These calculated values have been blurred a little, so none is exact

* 4H-SiC, phosphorus replacing a carbon atom next to substitutional phosphorus on the carbon sublattice: approximate HSE06 binding energy (positive if they attract) (between neutral defects) -0.47 eV
* diamond, As_C with a neighbouring V_C in charge state -1: approximate HSE06 (remark: r2SCAN's barrier changed by -0.77 eV from the smaller supercell to the larger, so it may not be converged in the cell's size) migration barrier (in all three dimensions) 8.71 eV
* α-Ge, Ga_Ge-S_Ge complex: approximate HSE06 +1/0 level relative to the VBM 0.84 eV
* θ-Al2O3, Mo interstitial, q = +2, unpaired electrons: 2: approximate r2SCAN activation energy for migration (along [0 1 0]) 0.54 eV